Task: estimate the ML-r²SCAN result for Pt3Zn2Ge4 in P-3m1, #164.
Answer: bulk modulus 132 GPa